Estimates, from a fitted model

For each compound: ML-estimated band gap [electron volts]; ML-estimated Debye temperature [K]; ML-estimated average volume per atom [Å^3]
scandium yttrium cobalt oxide (Sc₀.₉₈Y₀.₀₂CoO₂): 2.53, 528, 11.2
cesium yttrium mercury sulfide (CsYHgS₃): 3.17, 187, 28
Pd₀.₂₅Ge₀.₇₅O₂ (P4₂/mnm): 2.49, 658, 9.7
Na₂H₂BrFO (P2₁): 5.75, 270, 15.1
In₃P₂N: 0.79, 315, 22
BaFScS₂: 2.62, 326, 21
CaAlCO₄F: 7.37, 598, 10.7
LaAsSe₄: 1.55, 196, 27
Mg3BeS4: 4.93, 446, 19.3
Gd2Se3O12: 5.02, 298, 14.7
Na2Al8SiS9C3: 3.11, 432, 18.7
Ga₀.₈₈Hg₀.₁Sb₀.₉Te₀.₁₂: 0.61, 237, 29
Na₃.₂K₀.₈I₂O: 3.44, 206, 27
Tl0.85Ag0.15ErSe2: 1.53, 181, 27
AgI₀.₉₄Cl₀.₀₆O₄ (I4₁/a): 2.22, 195, 14.5
Na₀.₉₄K₀.₀₆La₂TaO₆: 4.51, 369, 14.0